Surrogate-model predictions

monoclinic HfO2 (P21/c), Al on Hf's site next to interstitial Be by ML-HSE06 => binding energy (positive if they attract) (Al_Hf(-1) + Be_i(0) → Al_Hf–Be_i(-1)) 0.69 eV
wurtzite GaN, substitutional C on the N site in the first coordination shell of an extra F atom between lattice sites by surrogate HSE06 => energy gain upon C_N(+1) + F_i(+1) → C_N–F_i(+2) 2.68 eV
bulk 2H-MoS2, complex of Na at a Mo site and a Zr_Mo substitution by ML-estimated HSE06 => complex binding energy for total charge -2 0.44 eV
wurtzite AlN (P63mc), Ti_Al-Ni_i pair by ML-HSE06 => complex binding energy for total charge -1 0.68 eV
rutile SnO2 (P42/mnm), Fe-on-Sn substitution as a nearest neighbour of a single Sb atom replacing Sn by estimated HSE06 => binding energy (attraction positive) for Fe_Sn(+1) + Sb_Sn(+1) → Fe_Sn–Sb_Sn(+2) -0.27 eV
β-Si3N4, Si vacancy in the first coordination shell of Be at a site normally held by Si by ML-predicted HSE06 => binding energy (Fermi level at the valence band's top) 2.06 eV
hexagonal La2O3 (P-3m1), complex of a C atom occupying an O site and Sr in place of one La atom by ML-estimated HSE06 => charge-conserving binding energy for C_O(+2) + Sr_La(-1) → C_O–Sr_La(+1) 0.57 eV
C-type Y2O3, Ge replacing an Y atom paired with substitutional Mg on the Y sublattice by ML-estimated HSE06 => binding energy associated with Ge_Y(+1) + Mg_Y(-1) → Ge_Y–Mg_Y(0) 0.53 eV
alpha-Al2O3, Al vacancy and the Be_Al substitutional defect side by side by ML-HSE06 => pair binding energy at total charge 0 1.04 eV
rutile GeO2, Al_Ge substitutional defect as a nearest neighbour of one K atom in an interstitial position by ML-estimated HSE06 => charge-conserving binding energy for Al_Ge(0) + K_i(+1) → Al_Ge–K_i(+1) 0.34 eV
β-Ga2O3, empty Ga lattice site adjacent to an interstitial Li atom by ML-predicted HSE06 => binding energy of the pair in charge state -2 2.84 eV
HfZrO4 (Pc), Zr vacancy beside a La_Zr substitution, an ordered alloy by surrogate HSE06 => energy released by the reaction La_Zr(+1) + v_Zr(0) → La_Zr–v_Zr(+1) 1.44 eV
zinc-blende BN, complex of iron substituting for boron and substitutional tungsten on the boron sublattice by ML-predicted HSE06 => pair binding energy (Fe_B(0) + W_B(+2) → Fe_B–W_B(+2)) 0.81 eV
hafnon, HfSiO4, Cl on O's site next to Ni on Si's site by ML-HSE06 => binding energy (positive if they attract) (Cl_O(+1) + Ni_Si(+1) → Cl_O–Ni_Si(+2)) 0.86 eV
α-quartz SiO2, Ga on O's site next to S on O's site by ML-HSE06 => binding energy (positive if they attract) (Ga_O(-1) + S_O(0) → Ga_O–S_O(-1)) 0.7 eV
zinc-blende GaAs, Na at an interstitial site immediately neighbouring O substituting for As by ML-estimated HSE06 => pair binding energy at total charge 0 0.86 eV
monoclinic ZrO2 (P21/c), Sn on Zr's site next to interstitial F by surrogate HSE06 => complex binding energy with E_F at the host's own trapped hole's level -0.03 eV
3C-SiC (F-43m), N_C-S_C complex by surrogate HSE06 => binding energy (positive if they attract) (between neutral defects) -0.11 eV
diamond cubic Si, Bi on Si's site next to interstitial Li by ML-HSE06 => equilibrium binding energy at the valence band's top -0.36 eV
diamond, nearest-neighbour pair of O substituting for C and Mn at an interstitial site by surrogate HSE06 => binding energy (positive if they attract) (O_C(0) + Mn_i(0) → O_C–Mn_i(0)) 5.4 eV
wurtzite ZnO (P63mc), Al_Zn substitutional defect paired with the Ti_Zn substitutional defect at nearest-neighbour distance by ML-predicted HSE06 => binding energy (positive if they attract) (between neutral defects) -0.54 eV
Si2N2O (Cmc21), Y substituting for Si with a single I atom replacing O as its nearest neighbour by ML-estimated HSE06 => neutral binding energy 5.55 eV
In0.5Ga0.5As, with In and Ga in alternate (001) planes (the real alloy is mostly random), nearest-neighbor pair of tellurium replacing an arsenic atom and a copper atom occupying an indium site by surrogate HSE06 => binding energy of the neutral pair 1.14 eV
ceria (CeO2) (Fm-3m), nearest-neighbor pair of a W atom occupying a Ce site and a Si_O substitution by ML-HSE06 => energy lowering upon pairing, Si_O(+2) + W_Ce(+2) → Si_O–W_Ce(+4) 1.1 eV
zinc-blende SiGe, interstitial Fe atom as a nearest neighbour of substitutional P on the Ge site, an ordered alloy by ML-HSE06 => neutral-state association energy 0.08 eV
zinc-blende InP, nearest-neighbor pair of an extra, interstitial Fe atom and a Mg_In substitution by ML-HSE06 => binding energy (positive if they attract) (Mg_In(-1) + Fe_i(+1) → Mg_In–Fe_i(0)) 0.56 eV
InGaZnO4 (P2/m), nearest-neighbor pair of a Si_Zn substitution and Ge at a Ga site, an ordered alloy by ML-predicted HSE06 => binding energy for Ge_Ga(+1) + Si_Zn(+2) → Ge_Ga–Si_Zn(+3) -0.67 eV
MgO (Fm-3m), Ca replacing a Mg atom next to a Cl_i interstitial by estimated HSE06 => energy gain upon Ca_Mg(0) + Cl_i(-1) → Ca_Mg–Cl_i(-1) 0.41 eV
bixbyite In2O3, Li on In's site next to Mg on In's site by ML-HSE06 => binding energy when E_F lies at the host's own trapped hole's level 0.91 eV
rutile (TiO2), W_Ti-Na_i pair by estimated HSE06 => binding energy (positive if they attract) (W_Ti(+2) + Na_i(+1) → W_Ti–Na_i(+3)) 0.02 eV